Surrogate-model predictions

{"formula": "ZnTe", "case": "Fe_i, q = +3, zinc-blende", "xc": "ML-estimated r2SCAN", "hopping barrier for long-range diffusion [eV]": 0.81}
{"formula": "CdTe", "case": "interstitial Ta atoms in charge state +1, zinc-blende", "xc": "surrogate HSE06", "migration barrier [eV]": 1.04}
{"formula": "TaC", "sg": "Fm-3m", "case": "Ga_C-V_C pair, rock-salt", "xc": "estimated r2SCAN", "hopping barrier for long-range diffusion [eV]": 4.36}
{"formula": "HfSiO4", "sg": "I41/amd", "case": "migration of interstitial argon, zircon-type, charge -2", "xc": "surrogate HSE06", "migration barrier [eV]": 0.63}
{"formula": "anatase TiO2", "case": "I_int, q = -1", "xc": "surrogate HSE06", "diffusion barrier [eV]": 0.96}
{"formula": "Ta", "sg": "Im-3m", "case": "S substituting Ta and migrating via a Ta vacancy, bcc", "xc": "surrogate r2SCAN", "migration barrier [eV]": 1.11}
{"formula": "In2O3", "case": "Ga(i), q = +3, bixbyite", "xc": "ML-r2SCAN", "energy barrier for diffusion (excluding formation) [eV]": 1.06}
{"formula": "zinc-blende ZnS", "case": "interstitial Re atoms carrying total charge 0", "xc": "ML-estimated r2SCAN", "hopping barrier for long-range diffusion [eV]": 1}